Si (110)/Co$_2$Si interface, with segregated Sb / ML-r2SCAN / interface energy: 0.68 J/m²
melt-quenched amorphous W$_{18}$Te$_{68}$Se$_{14}$ / ML-r2SCAN with HSE06's shift (remark: a learned potential made the glass; this method failed a lab check) / predicted Tauc gap: 0.91 eV
orthorhombic Si$_5$O$_4$N$_4$(010) surface (space group Pca2$_1$) / ML-r2SCAN / ionization energy: 7.02 eV
tetragonal LiRu$_2$Ir$_2$Pd(110) surface (space group P4/mmm) / ML-r2SCAN / work function: 4.51 eV
tetragonal Mg$_5$VZn$_4$ (space group P4/mmm) / ML-r2SCAN / plasma frequency: 4.92 eV
orthorhombic Ge$_7$Ag(001) surface (space group Pmmm) / ML-r2SCAN / work function: 4.36 eV
monolayer HfS2 on Au(100) / ML-r2SCAN+rVV10 with HSE06 band edges (remark: this method failed a lab check) / electron barrier: 0.33 eV
monoclinic BiCrO$_4$F (space group C2/m) / ML-r2SCAN / shear modulus: 16.1 GPa